an ML model of a dielectric-dependent hybrid + spin-orbit coupling predicts that the BiAl0.75Sc0.25O3/K0.5Ag0.5Ta0.5Sb0.5O3 heterojunction, (001) orientation, at the in-plane lattice constant of LSAT (remark: this method failed a lab check) has a conduction band offset of K₀.₅Ag₀.₅Ta₀.₅Sb₀.₅O₃ with respect to BiAl₀.₇₅Sc₀.₂₅O₃ of 0.89 eV.
an ML model of a dielectric-dependent hybrid + spin-orbit coupling predicts that the β-Al₁.₂₅In₀.₂₅Ga₀.₅O₃–β-(AlₓGa₁₋ₓ)₂O₃ (x = 0.25) heterointerface, (010) orientation, at the in-plane lattice constant of β-In₀.₂₅Ga₁.₇₅O₃ (remark: this method failed a lab check) has a conduction band offset of β-Al₀.₅Ga₁.₅O₃ with respect to β-Al₁.₂₅In₀.₂₅Ga₀.₅O₃ of -0.29 eV.
an ML model of a dielectric-dependent hybrid + spin-orbit coupling gives the β-(AlₓGa₁₋ₓ)₂O₃ (x = 0.375)–β-ScGaO₃ heterointerface, (2̄01) orientation, at the in-plane lattice constant of β-Al₀.₅Ga₁.₅O₃ (remark: this method failed a lab check) a conduction band offset of β-ScGaO₃ with respect to β-Al₀.₇₅Ga₁.₂₅O₃ of 0.38 eV.
an ML model of a dielectric-dependent hybrid + spin-orbit coupling predicts that the BaTiO₃–CaTiO₃ heterointerface, (001) orientation, at the in-plane lattice constant of LaScO₃ (remark: this method failed a lab check) has a conduction band offset of CaTiO₃ with respect to BaTiO₃ of 0.29 eV.
an ML model of a dielectric-dependent hybrid + spin-orbit coupling gives the β-Al₁.₂₅In₀.₂₅Ga₀.₅O₃–β-AlInₓGa₁₋ₓO₃ (x = 0.25) heterointerface, (001) orientation, at the in-plane lattice constant of β-Al₀.₅In₀.₂₅Ga₁.₂₅O₃ (remark: this method failed a lab check) a conduction band offset of β-AlIn₀.₂₅Ga₀.₇₅O₃ with respect to β-Al₁.₂₅In₀.₂₅Ga₀.₅O₃ of -0.13 eV.
an ML model of a dielectric-dependent hybrid + spin-orbit coupling predicts that the β-Al₁.₂₅In₀.₅Ga₀.₂₅O₃–β-Al₁.₂₅In₀.₂₅Ga₀.₅O₃ heterointerface, (010) orientation, at the in-plane lattice constant of β-Ga₂O₃ (remark: this method failed a lab check) has a conduction band offset of β-Al₁.₂₅In₀.₂₅Ga₀.₅O₃ with respect to β-Al₁.₂₅In₀.₅Ga₀.₂₅O₃ of 0.36 eV.
an ML model of a dielectric-dependent hybrid + spin-orbit coupling predicts that PbZr0.75Ti0.25O3/PbHf0.25Ti0.75O3 on CaZrO3(001) (remark: this method failed a lab check) has a conduction band offset of PbHf₀.₂₅Ti₀.₇₅O₃ with respect to PbZr₀.₇₅Ti₀.₂₅O₃ of -0.59 eV.
an ML model of a dielectric-dependent hybrid + spin-orbit coupling gives β-Al0.5In0.25Ga1.25O3/β-Al1.5In0.5O3 on β-Al1.5In0.25Ga0.25O3(001) (remark: this method failed a lab check) a conduction band offset of β-Al₁.₅In₀.₅O₃ with respect to β-Al₀.₅In₀.₂₅Ga₁.₂₅O₃ of 0.60 eV.
an ML model of a dielectric-dependent hybrid + spin-orbit coupling gives the CaZrₓGe₁₋ₓO₃ (x = 0.5)–PbZrₓGe₁₋ₓO₃ (x = 0.25) heterointerface, (001) orientation, at the in-plane lattice constant of LSAT (remark: this method failed a lab check) a conduction band offset of PbZr₀.₂₅Ge₀.₇₅O₃ with respect to CaZr₀.₅Ge₀.₅O₃ of -2.16 eV.
an ML model of a dielectric-dependent hybrid + spin-orbit coupling gives the BaₓSr₁₋ₓHfO₃ (x = 0.5)–Sr₀.₅Ca₀.₅Hf₀.₇₅Sn₀.₂₅O₃ heterointerface, (001) orientation, at the in-plane lattice constant of SrZr₀.₂₅Ti₀.₇₅O₃ (remark: this method failed a lab check) a conduction band offset of Sr₀.₅Ca₀.₅Hf₀.₇₅Sn₀.₂₅O₃ with respect to Ba₀.₅Sr₀.₅HfO₃ of 0.69 eV.
an ML model of a dielectric-dependent hybrid + spin-orbit coupling gives the SrSnO₃–CaHfₓTi₁₋ₓO₃ (x = 0.25) heterointerface, (001) orientation, at the in-plane lattice constant of CaTiO₃ (remark: this method failed a lab check) a conduction band offset of CaHf₀.₂₅Ti₀.₇₅O₃ with respect to SrSnO₃ of -0.12 eV.
an ML model of a dielectric-dependent hybrid + spin-orbit coupling predicts that the NaSbO₃–CaHfₓTi₁₋ₓO₃ (x = 0.25) heterointerface, (001) orientation, at the in-plane lattice constant of Sr₀.₅Ca₀.₅TiO₃ (remark: this method failed a lab check) has a conduction band offset of CaHf₀.₂₅Ti₀.₇₅O₃ with respect to NaSbO₃ of 1.41 eV.
an ML model of a dielectric-dependent hybrid + spin-orbit coupling gives the β-Ga₂O₃–β-Al₁.₂₅In₀.₅Ga₀.₂₅O₃ heterointerface, (001) orientation, at the in-plane lattice constant of β-Al₁.₂₅Ga₀.₇₅O₃ (remark: this method failed a lab check) a conduction band offset of β-Al₁.₂₅In₀.₅Ga₀.₂₅O₃ with respect to β-Ga₂O₃ of 0.36 eV.
an ML model of a dielectric-dependent hybrid + spin-orbit coupling gives the CaSnO₃–SrSnO₃ heterointerface, (001) orientation, at the in-plane lattice constant of Ba₀.₅Pb₀.₅Hf₀.₅Ti₀.₅O₃ (remark: this method failed a lab check) a conduction band offset of SrSnO₃ with respect to CaSnO₃ of -0.31 eV.
an ML model of a dielectric-dependent hybrid + spin-orbit coupling gives the Ca₀.₅Pb₀.₅Zr₀.₇₅Sn₀.₂₅O₃–LaScₓLu₁₋ₓO₃ (x = 0.75) heterointerface, (001) orientation, at the in-plane lattice constant of YLuO₃ (remark: this method failed a lab check) a conduction band offset of LaSc₀.₇₅Lu₀.₂₅O₃ with respect to Ca₀.₅Pb₀.₅Zr₀.₇₅Sn₀.₂₅O₃ of 1.11 eV.
an ML model of a dielectric-dependent hybrid + spin-orbit coupling gives Y0.5Bi0.5LuO3/Ba0.5Sr0.5GeO3 on BaSnO3(001) (remark: this method failed a lab check) a conduction band offset of Ba₀.₅Sr₀.₅GeO₃ with respect to Y₀.₅Bi₀.₅LuO₃ of -3.26 eV.
an ML model of a dielectric-dependent hybrid + spin-orbit coupling predicts that the YₓBi₁₋ₓScO₃ (x = 0.5)–Y₀.₅Bi₀.₅Sc₀.₇₅Lu₀.₂₅O₃ heterointerface, (001) orientation, at the in-plane lattice constant of BaHf₀.₂₅Ti₀.₇₅O₃ (remark: this method failed a lab check) has a conduction band offset of Y₀.₅Bi₀.₅Sc₀.₇₅Lu₀.₂₅O₃ with respect to Y₀.₅Bi₀.₅ScO₃ of 0.05 eV.
an ML model of a dielectric-dependent hybrid + spin-orbit coupling gives AgTaO3/PbZrO3 on Ba0.5Sr0.5Zr0.25Ti0.75O3(001) (remark: this method failed a lab check) a conduction band offset of PbZrO₃ with respect to AgTaO₃ of 0.40 eV.
an ML model of a dielectric-dependent hybrid + spin-orbit coupling predicts that AgNbO3/LaScO3 on KSbO3(001) (remark: this method failed a lab check) has a conduction band offset of LaScO₃ with respect to AgNbO₃ of 3.09 eV.
an ML model of a dielectric-dependent hybrid + spin-orbit coupling gives the SrₓPb₁₋ₓTiO₃ (x = 0.5)–SrHfO₃ heterointerface, (001) orientation, at the in-plane lattice constant of BaSnO₃ (remark: this method failed a lab check) a conduction band offset of SrHfO₃ with respect to Sr₀.₅Pb₀.₅TiO₃ of 2.42 eV.
an ML model of a dielectric-dependent hybrid + spin-orbit coupling gives β-Ga2O3/β-Al0.75In0.5Ga0.75O3 on β-Al1.5In0.5O3(001) (remark: this method failed a lab check) a conduction band offset of β-Al₀.₇₅In₀.₅Ga₀.₇₅O₃ with respect to β-Ga₂O₃ of 0.06 eV.
an ML model of a dielectric-dependent hybrid + spin-orbit coupling gives the β-(AlₓGa₁₋ₓ)₂O₃ (x = 0.625)–β-(AlₓGa₁₋ₓ)₂O₃ (x = 0.75) heterointerface, (001) orientation, at the in-plane lattice constant of β-Ga₂O₃ (remark: this method failed a lab check) a conduction band offset of β-Al₁.₅Ga₀.₅O₃ with respect to β-Al₁.₂₅Ga₀.₇₅O₃ of 0.16 eV.
an ML model of a dielectric-dependent hybrid + spin-orbit coupling gives the BaₓPb₁₋ₓZrO₃ (x = 0.5)–BaTiO₃ heterointerface, (001) orientation, at the in-plane lattice constant of LaGaO₃ (remark: this method failed a lab check) a conduction band offset of BaTiO₃ with respect to Ba₀.₅Pb₀.₅ZrO₃ of -1.16 eV.
an ML model of a dielectric-dependent hybrid + spin-orbit coupling gives the KTaO₃–AgNbO₃ heterointerface, (001) orientation, at the in-plane lattice constant of Sr₀.₅Ca₀.₅SnO₃ (remark: this method failed a lab check) a conduction band offset of AgNbO₃ with respect to KTaO₃ of -0.64 eV.